Surrogate-model predictions

We ran ML-r2SCAN+rVV10 on a film of tetragonal ZrO<sub>2</sub>(100) on orthorhombic Ge<sub>2</sub>ON<sub>2</sub>(110) and found that its W<sub>sep</sub> is 2.26 J/m^2.

When a film of tetragonal TaP(001) on cubic GaAs(110) is calculated with ML-r2SCAN+rVV10 (remark: this method failed a lab check: work of separation), the W<sub>sep</sub> is 2.99 J/m^2.

We ran ML-r2SCAN+rVV10 on Pbcn W2C(101) on P-4m2 AlInAs2(100) [zincblende (110)] (remark: this method failed a lab check: work of separation) and found that its W<sub>sep</sub> is 2.68 J/m^2.

When a film of tetragonal Nb<sub>5</sub>Se<sub>4</sub>(100) on orthorhombic SrZrO<sub>3</sub>(001) is calculated with ML-r2SCAN+rVV10 (remark: this method failed a lab check: work of separation), the W<sub>sep</sub> is 0.67 J/m^2.

We ran ML-r2SCAN+rVV10 on a film of hexagonal WN(10-12) on orthorhombic CoB(210) and found that its W<sub>sep</sub> is 4.93 J/m^2.

When a film of cubic Yb(111) on hexagonal Nb<sub>3</sub>S<sub>4</sub>(11-20) is calculated with ML-r2SCAN+rVV10, the W<sub>sep</sub> is 1.78 J/m^2.

When a film of cubic HoTe(100) on hexagonal Ti<sub>2</sub>GaC(0001) is calculated with ML-r2SCAN+rVV10, the W<sub>sep</sub> is 2.35 J/m^2.

When a film of CrB-type NiB(010) on cubic YPt<sub>3</sub>(111) is calculated with ML-r2SCAN+rVV10, the W<sub>sep</sub> is 2.98 J/m^2.